Estimates from a network trained on simulations for real and hypothetical materials:

## amorphous Si88Mg12 oxide
an ML model of a learned potential results
specific mass: 2.24 g/cc

## amorphous Al48Si34Ta18 oxide
an ML model of a learned potential results
specific mass: 3.54 g/cc

## a-Al$_{23.1}$Si$_{12.5}$Sr$_{2.3}$O$_{62}$
an ML model of a learned potential results
specific mass: 2.76 g/cc

## amorphous germanium-silicon-tellurium (30 at.% Ge, 15 at.% Si and 55 at.% Te)
an ML model of a learned potential results
specific mass: 4.88 g/cc

## a-Si$_{19.6}$Al$_{14.3}$Zr$_{1.8}$O$_{64.3}$
an ML model of a learned potential results
specific mass: 2.54 g/cc

## amorphous germanium-silicon (23 at.% Ge and 77 at.% Si)
an ML model of a learned potential results
specific mass: 4.06 g/cc

## amorphous Al80Sb20 oxynitride with 40% N
an ML model of a learned potential results
specific mass: 3.70 g/cc

## amorphous Si52Ta24Al24 oxide
an ML model of a learned potential results
specific mass: 3.48 g/cc

## a-Si$_{15.8}$Y$_{12.5}$Sc$_{8.5}$O$_{63.2}$
an ML model of a learned potential results
specific mass: 3.71 g/cc

## a-Si$_{32.8}$Al$_{4.5}$O$_{43.3}$N$_{19.4}$
an ML model of a learned potential results
specific mass: 2.58 g/cc

## a-Si$_{20.3}$Al$_{14.4}$Ti$_{2.2}$O$_{56.2}$N$_{6.9}$
an ML model of a learned potential results
specific mass: 2.57 g/cc

## amorphous As52Y48 oxide
an ML model of a learned potential results
specific mass: 4.51 g/cc

## a-Sr$_{20.7}$Si$_{16.8}$Ti$_{5.6}$O$_{39.9}$N$_{17.1}$
an ML model of a learned potential results
specific mass: 3.78 g/cc

## amorphous Sb33Ge14Se46S7
an ML model of a learned potential results
specific mass: 4.89 g/cc

## amorphous As30Ge23Ga14Te33
an ML model of a learned potential results
specific mass: 5.11 g/cc

## amorphous silicon-arsenic-antimony-tellurium-sulfur (17 at.% Si, 8 at.% As, 27 at.% Sb, 38 at.% Te and 10 at.% S)
an ML model of a learned potential results
specific mass: 4.79 g/cc